Machine-learning estimates, not calculations

* sapphire (Al2O3), nearest-neighbour pair of substitutional Sn on the Al site and a vacant O site: ML-predicted HSE06 (remark: shallow levels aren't counted) (+1/0) level measured from the valence band maximum 5.61 eV
* zinc-blende SiGe (space group F-43m), nearest-neighbour pair of the S-on-Ge substitution and one Li atom in an interstitial position, an ordered alloy: ML-estimated HSE06 (remark: shallow levels aren't counted) transition level above valence band (+1/-1) 1.06 eV
* polar orthorhombic HfO2, Fe_i interstitial next to an extra, interstitial Mn atom: surrogate HSE06 (remark: shallow levels aren't counted) transition level above valence band (0/-1) 4.49 eV
* β-Ga2O3 (space group C2/m), Mo on Ga's site next to interstitial Cu: surrogate HSE06 (remark: shallow levels aren't counted) energy of the +2/+1 transition above the valence band top 2.75 eV